Estimated by a model fitted to DFT

crystal & functional & remark & work of separation [J/m²] \\
\hline
BN(0001) [P63/mmc] deposited on SrS(100) [Fm-3m] & ML-r²SCAN+rVV10 & - & 0.3 \\
P21/m TaSe3(001) on P213 PdGa(110) & ML-r²SCAN+rVV10 & - & 1.1 \\
Pnma Co2Si(100) on Pm-3m LuMg(110) & ML-r²SCAN+rVV10 & - & 4.4 \\
Sc3InN(110) [Pm-3m] deposited on Co2AlSi2(01-11) [P-3m1] & ML-r²SCAN+rVV10 & - & 2.4 \\
LiPb(01-12) [R-3m] deposited on Co2MnSi(111) [Fm-3m] & ML-r²SCAN+rVV10 & - & 2.3 \\
Ta2Ni(211) [I4/mcm] deposited on NbAu2(10-11) [P6/mmm] & ML-r²SCAN+rVV10 & - & 4.1 \\
interface between Au(111) and Ni2Si(101) (Co2Si type) & ML-r²SCAN+rVV10 & this method has passed no lab check, and failed one on pairs that react & 2.7 \\
NbSi2(0001) [P6222] deposited on CdS(0001)A [P63mc] & ML-r²SCAN+rVV10 & this method failed a lab check: work of separation & 1.4 \\
Cu2HgGeS4(001) [I-42m] deposited on GeO2(100) [P42/mnm] & ML-r²SCAN+rVV10 & - & 0.3 \\
Hf3Ge2(110) [P4/mbm] deposited on LiPd(0001) [P-6m2] & ML-r²SCAN+rVV10 & - & 3.9 \\
LaTe(100) [Fm-3m] deposited on PbSe(110) [Fm-3m] & ML-r²SCAN+rVV10 & this method failed a lab check: work of separation & 0.9 \\
Ho(0001) [P63/mmc] deposited on RbLuS2(10-14) [R-3m] & ML-r²SCAN+rVV10 & this method failed a lab check: work of separation & 1.1 \\
InGaN2(010) [Pmc21] [wurtzite (10-10)] deposited on Sr2Sn(100) [Pnma] & ML-r²SCAN+rVV10 & - & 1.8 \\
Cr5B3(101) [I4/mcm] deposited on K(110) [Im-3m] & ML-r²SCAN+rVV10 & - & 1.4 \\
NbB2(10-11) [P6/mmm] deposited on CdF2(110) [Fm-3m] & ML-r²SCAN+rVV10 & this method failed a lab check: work of separation & 1.2 \\
TaSi2(10-10) [P6422] deposited on Sc3InN(100) [Pm-3m] & ML-r²SCAN+rVV10 & - & 2.9 \\